Approximate values: calculated results with some random noise added.

Applied to a largely disordered CdLu gate on a-ZrO2, interfacial oxygen 2 nm⁻² (remark: a learned potential made the glass), approximate r²SCAN gives the work of separation with slabs frozen at the interface geometry as about 4.6 J/m².
In the approximate r²SCAN description of a W3Re gate on a-Al2O3 (remark: a learned potential made the glass), the work of separation with slabs frozen at the interface geometry is 1.97 J/m².
Within the approximate r²SCAN approximation, the work of separation with slabs frozen at the interface geometry for largely disordered SrW on amorphous HfO2 with 2 O/nm² between them (remark: a learned potential made the glass) takes the value about 2.81 J/m².
Result for crystalline AlTa on amorphous Al2O3 (remark: a learned potential made the glass), approximate r²SCAN level, work of separation with slabs frozen at the interface geometry: 3.0 J/m².
For a crystalline TiWN2 gate on a-HfO2, interfacial oxygen 4.5 nm⁻² (remark: a learned potential made the glass), the approximate r²SCAN work of separation with slabs frozen at the interface geometry is about 4.83 J/m².
